# Properties predicted by machine learning for real and hypothetical materials (not first-principles results)

Zr2Te3(10-12) in P63/mmc
functional: ML-r²SCAN
workfunction: 4.27 eV

alpha2-trititanium aluminide(10-10)
functional: ML-r²SCAN
workfunction: 4.03 eV

Ta2WSn in P42/n, (310) surface
functional: ML-r²SCAN
workfunction: 4.18 eV

trigonal strontium digermanide(10-12)
functional: ML-r²SCAN+rVV10
workfunction: 3.57 eV

Mg14ZrSn in P4122, (101) surface
functional: ML-r²SCAN
workfunction: 3.70 eV

TcCr2S4 in P2/c, (111) surface
functional: ML-r²SCAN+rVV10
workfunction: 5.05 eV

PdMgSr8N(100) in C2/m
functional: ML-r²SCAN
workfunction: 2.73 eV

Na8In9N18 in C2/m, (11-1) surface
functional: ML-r²SCAN
workfunction: 3.35 eV

V3Cl(001) in P4/nmm
functional: ML-r²SCAN
workfunction: 4.00 eV

In2Y5Si2(113) in Cmce
functional: ML-r²SCAN
workfunction: 3.51 eV

Dy3Mn2Ta7 in R-3m, (0001) surface
functional: ML-r²SCAN
workfunction: 2.82 eV

Sn2SrS2(10-11) in P-3m1
functional: ML-r²SCAN+rVV10
workfunction: 4.32 eV

Co2U(10-12) in P63/mmc
functional: ML-r²SCAN
workfunction: 3.54 eV

Sn2Rb3As2(01-18) in R-3m
functional: ML-r²SCAN+rVV10
workfunction: 2.74 eV

GaCu(001) in Imma
functional: ML-r²SCAN
workfunction: 4.42 eV

Al2HfGe(111) in I-4m2
functional: ML-LDA
workfunction: 4.37 eV

BaAg5Se4 in Immm, (103) surface
functional: ML-r²SCAN
workfunction: 4.89 eV

Nb6As5S4(11-21) in P-62m
functional: ML-r²SCAN
workfunction: 4.87 eV

Hf5Be2N3(01-15) in R-3m
functional: ML-r²SCAN+rVV10
workfunction: 3.75 eV

Sn4RhNi(100) in I422
functional: ML-GGA-PBEsol
workfunction: 4.41 eV

Ni8Ti(2-1-12) in P-31m
functional: ML-r²SCAN
workfunction: 4.62 eV

SnInFe3S2(0001) in R-3m
functional: ML-r²SCAN+D4
workfunction: 4.73 eV

Ta5Ti(010) in C2/m
functional: ML-r²SCAN
workfunction: 4.74 eV

Rh5S2 in C2/c, (110) surface
functional: ML-r²SCAN
workfunction: 4.85 eV